However they are worded, all statements below give machine-learned estimates of the named method's results, not calculations or measurements. Some random noise has been added.

If you need the film-substrate work of separation (including relaxation, with the impurity remaining on the surface where it is more stable) for W(110) deposited over chlorine at 1/3 monolayer coverage on baddeleyite-structured HfO2(-111) (remark: this method failed a lab check: a work of adhesion's change between two substrates), ML-estimated r²SCAN+rVV10 gives about 0.37 J m⁻².
In the case of the defect in diamond-cubic Ge (Fd-3m) made by adding the S_i defect to the BV cluster, the neutral-interstitial binding energy from ML-estimated HSE06 hybrid DFT is 3.9 eV.
If ML-estimated HSE06 hybrid DFT is used for As on O's site next to Cr on Al's site in theta-Al2O3 (C2/m), the resulting pair binding energy (energy released on pairing) for neutral defects is 1.1 eV.
ML-estimated HSE06 hybrid DFT pairing energy (neutral defects, positive means attraction) for the (C_Ge–Co_Si) defect complex in zinc-blende Si0.5Ge0.5 (F-43m, ordered alloy): 0.9 eV.
